Rough figures, taken from calculations and perturbed at random.

Within the approximate HSE06 approximation, the pair binding energy (neutral pair from neutral constituents, energy cost of separating the pair) for a B-for-C substitution adjacent to an Al-for-Si substitution in 4H-SiC takes the value about 1.88 eV.
Approximate HSE06 | Au on Si's site next to Bi on Si's site in diamond cubic Si (Fd-3m) | pair binding energy (neutral pair from neutral constituents, energy cost of separating the pair) | 1.5 eV
At the approximate HSE06 level, the pair binding energy (neutral pair from neutral constituents, energy cost of separating the pair) for a Sn-for-Ga substitution adjacent to a Ca-for-Ga substitution in hexagonal GaN is 3.02 eV.
Within the approximate HSE06 approximation, the pair binding energy (neutral pair from neutral constituents, energy cost of separating the pair) for a Li-for-Ga substitution adjacent to a C-for-N substitution in wurtzite GaN (remark: C_N–Li_Ga can rearrange into a lower defect) takes the value about 1.19 eV.
Within approximate HSE06, the pair binding energy (neutral pair from neutral constituents, energy cost of separating the pair) for Nb on Hf's site next to S on O's site in monoclinic HfO2 (P21/c) (remark: a level of Nb_Hf–S_O may be missing) comes to about 0.17 eV.
In the approximate HSE06 description of N on As's site next to Si on Ga's site in zinc-blende GaAs (F-43m), the pair binding energy (neutral pair from neutral constituents, energy cost of separating the pair) is about 0.07 eV.
The table lists the approximate HSE06 pair binding energy (neutral pair from neutral constituents, energy cost of separating the pair) for a Mo vacancy adjacent to an O-for-S substitution in 2H-MoS<sub>2</sub> (P6<sub>3</sub>/mmc) as about 0.6 eV.
The approximate HSE06 value of the pair binding energy (neutral pair from neutral constituents, energy cost of separating the pair) for a Ga-for-Si substitution adjacent to a Ga-for-Si substitution in zinc-blende SiGe (ordered alloy structure) is about -0.89 eV.
Within the approximate HSE06 approximation, the pair binding energy (neutral pair from neutral constituents, energy cost of separating the pair) for a Hf-for-Al substitution adjacent to a Ge-for-Al substitution in alpha-Al<sub>2</sub>O<sub>3</sub> takes the value 2.96 eV.
The pair binding energy (neutral pair from neutral constituents, energy cost of separating the pair) obtained with approximate HSE06 for a Sn-for-Si substitution adjacent to a C-for-Si substitution in low quartz (SiO<sub>2</sub>) is about 0.7 eV.
Result for a Cu vacancy adjacent to a Na-for-Cu substitution in Cu<sub>2</sub>O (Pn-3m) (remark: the host may rearrange around v_Cu(0)), approximate HSE06 level, pair binding energy (neutral pair from neutral constituents, energy cost of separating the pair): 0.7 eV.
[approximate HSE06] The pair binding energy (neutral pair from neutral constituents, energy cost of separating the pair) for a Na interstitial defect adjacent to a B-for-Si substitution in α-quartz SiO<sub>2</sub> (P3<sub>2</sub>21) is 6.9 eV.
The value we adopt for the approximate HSE06 pair binding energy (neutral pair from neutral constituents, energy cost of separating the pair) of Ga on As's site next to interstitial H in zinc-blende GaAs (F-43m) is about 2.57 eV.
